Estimated by a model fitted to DFT

bismuth iridate (111) [Fd-3m] on iron(111) [Im-3m] was studied in estimated r2SCAN+rVV10, where its work of separation equals 2.93 J/m².
Fm-3m TaN(100) on Fd-3m TiW(100) [bcc (100)] was studied in estimated r2SCAN+rVV10, where its work of separation equals 5.64 J/m².
Within estimated r2SCAN+rVV10, nickel fluoride (100) [P4_2/mnm] on potassium peroxide (010) [Cmce] is found to have a work of separation of 0.48 J/m².
CuAl(001) [C2/m] on SrMg2Sb2(0001) [P-3m1] was studied in estimated r2SCAN+rVV10 (remark: this method failed a lab check: work of separation), where its work of separation equals 1.52 J/m².
copper(100) [Fm-3m] on Ir2Si(100) [Pnma] was studied in estimated r2SCAN+rVV10, where its work of separation equals 3.67 J/m².
Within estimated r2SCAN+rVV10, R-3m SrSn2As2(0001) on P63mc GaN(0001)B (remark: this method failed a lab check: work of separation) is found to have a work of separation of 1.04 J/m².
Within estimated r2SCAN+rVV10, Fm-3m YB12(100) on Fdd2 Ag2O3(010) (remark: this method failed a lab check: work of separation) is found to have a work of separation of 7.32 J/m².
HfRu(100) [Pm-3m] on gallium phosphide (110) [F-43m] was studied in estimated r2SCAN+rVV10 (remark: this method failed a lab check: work of separation), where its work of separation equals 3.35 J/m².